Q: What does ML-DFT (r2SCAN) give for cubic AlMg₃Li₃P₄ (space group F4̄3m)?
A: The me* is 0.38 m_0.

Q: What does ML-r2SCAN+rVV10 give for a cubic ordered Cd₀.₅Zn₀.₅In₂Se₂Te₂(110) slab (space group F4̄3m)?
A: The E_surf is 0.46 J/m².

Q: What does ML-r2SCAN+rVV10 give for Ca3Zr2Pb12Se19 (space group C2)?
A: The bulk modulus B0 is 49.6 GPa.

Task: estimate the ML-DFT (r2SCAN) result for orthorhombic CrBaSe₃ (space group Cmc2₁).
Answer: r2SCAN plasma frequency 1.56 eV

Task: estimate the ML-DFT (r2SCAN) result for a cubic SnPdMn(110) slab (space group F4̄3m).
Answer: work function 4.40 eV

Q: What does ML-DFT (r2SCAN) give for the (P_Ag + Ag_P) defect complex in orthorhombic MgAgPO₄ (space group Cmcm) (charge: 0)?
A: The energy required to interchange two atoms on nearby lattice sites is 6.85 eV.

Q: What does ML-DFT (r2SCAN) give for the (Gd_W + W_Gd) defect complex in rhombohedral WGd₆O₁₂ (space group R3̄) (charge: 0)?
A: The energy required to interchange two atoms on nearby lattice sites is 1.88 eV.

Task: estimate the ML-r2SCAN+rVV10 result for melt-quenched amorphous As₃₁Se₆₉ (remark: a learned potential made the glass).
Answer: Young's modulus E 13.8 GPa

Task: estimate the ML-DFT (PBEsol) result for an orthorhombic YC(210) slab (space group Pnma).
Answer: work function 3.01 eV

Task: estimate the ML-r2SCAN+rVV10 with HSE06 band edges result for the Ca (111)–NaF (001) interface.
Answer: barrier height ΦBn 1.48 eV

Q: What does ML-r2SCAN+rVV10 with HSE06 band edges give for ScNiSb (110) [F4̄3m]/RbSmS₂ (0001) [R3̄m] (remark: 4f levels left out)?
A: The valence band offset Ev(film) − Ev(substrate) is 0.20 eV.

Q: What does ML-RPBE give for a monoclinic ZnIr₂Ca₈(101̄) slab (space group Cm)?
A: The work function is 2.66 eV.

Q: What does ML-DFT (r2SCAN) give for melt-quenched amorphous Hf₀.₄₃Ge₀.₂₅Y₀.₂₄Si₀.₀₈O₁.₈₈ (remark: a learned potential made the glass)?
A: The low-frequency dielectric constant is 14.4.

Q: What does ML-DFT (r2SCAN) give for hexagonal Mn₅Th₂B₃N₅ (space group P6̄m2)?
A: The shear modulus is 120 GPa.

Task: estimate the ML-r2SCAN with HSE06 band edges result for a VSn₂ contact on O-terminated diamond (111) (remark: this method failed a lab check).
Answer: barrier height ΦBn 3.77 eV

Q: What does ML-r2SCAN+rVV10 with HSE06 band edges give for the ZrN (100)/ML ZrS₃ contact (remark: this method failed a lab check)?
A: The barrier height ΦBn is 0.19 eV.

Q: What does ML-r2SCAN+U+rVV10 give for trigonal NbOF (space group P3m1)?
A: The me* is 2.52 m_0.

Task: estimate the ML-r2SCAN with HSE06 band edges result for a WB₂ contact on Si (111) (remark: this method failed a lab check).
Answer: barrier height ΦBn 0.59 eV

Task: estimate the ML model of the study of adsorption in HSE06+D4 (starting from r2SCAN's structures) result for a cubic Cd₂Co₃P(111) slab (space group P4₁32).
Answer: HSE06+D4 adsorption energy of hydrogen -0.88 eV

Q: What does ML-r2SCAN+rVV10 give for a monoclinic Be₃Cd₂Te₄S(101) slab (space group P2₁)?
A: The ionization potential is 5.79 eV.

Q: What does ML-r2SCAN with HSE06 band edges give for a HfN contact on β-Ga₂O₃ (100) (remark: this method failed a lab check)?
A: The barrier height ΦBn is 0.02 eV.

Q: What does ML-r2SCAN+rVV10 give for orthorhombic CaSrMg₂Sb₂O (space group Immm) (absolute temperature 300 K)?
A: The lattice thermal conductivity without isotope scattering is 3.7 W/m-K.

Q: What does ML-r2SCAN+rVV10 give for monoclinic (H₃O)₂SiF₆·2H₂O (space group P2₁/c)?
A: The predicted energy gap is 7.48 eV.

Q: What does ML-r2SCAN+rVV10 give for orthorhombic C₂H₆N₄O₄PTl (space group Fdd2) (absolute temperature 300 K)?
A: The lattice thermal conductivity without isotope scattering is 0.81 W/m-K.

Q: What does ML-DFT (r2SCAN) give for cubic Pd₇Mg₄Sb₄ (space group P4̄3m)?
A: The shear modulus is 30.3 GPa.

Task: estimate the ML-r2SCAN+rVV10 with HSE06 band edges result for a vacant phosphorus site in Ca₃PCl₃ perovskite (defect formation energy minimized over growth conditions) (remark: further charges may be stable).
Answer: defect formation enthalpy with the Fermi energy at midgap 0.37 eV

Task: estimate the ML-DFT (r2SCAN) result for monoclinic Ta₄ScC₄ (space group C2/m).
Answer: electron-phonon resistivity at 300 K 23.4 μΩ cm

Q: What does ML-DFT (r2SCAN) give for a cubic STaRe₂(110) slab (space group Fm3̄m)?
A: The work function is 4.46 eV.

Task: estimate the ML-PBEsol+U result for SrCuF4 (space group Cmc21).
Answer: static relative permittivity 10.5

Q: What does ML-DFT (r2SCAN) give for orthorhombic Lu₂SrS₄ (space group Pnma)?
A: The ε∞ (r2SCAN) is 5.55.

Task: estimate the ML-r2SCAN+rVV10 result for melt-quenched amorphous Hf₀.₆₂Ga₀.₃₈O₁.₈₁ (remark: a learned potential made the glass).
Answer: Young's modulus E 136 GPa

Task: estimate the ML-r2SCAN+rVV10 with HSE06 band edges result for a vacant magnesium site in hexagonal MgTe (space group P6₃mc) (remark: further charges may be stable).
Answer: E(0/−) - E_VBM 1.10 eV